Machine-learning estimates, not calculations

formula	space group	system	functional	remark	result
polar orthorhombic HfO2	-	vacant hafnium site beside nitrogen on the oxygen site	surrogate HSE06	shallow levels aren't counted	transition level above valence band (0/-1) 2.5 eV
HfZrO4	Pc	nearest-neighbour pair of Y substituting for Zr and one In atom in place of a host Hf atom, an ordered alloy	ML-HSE06	shallow levels aren't counted	+1/0 charge-state transition energy above the VBM 0.51 eV
4H-SiC	P63mc	Au_C-H_i complex	estimated HSE06	shallow levels aren't counted	ε(+1/0) − E_V 0.91 eV
α-Al2O3	-	nearest-neighbor pair of Mg at an Al site and Ag at an Al site	estimated HSE06	shallow levels aren't counted	location of ε(+2/+1) above the valence band edge 0.06 eV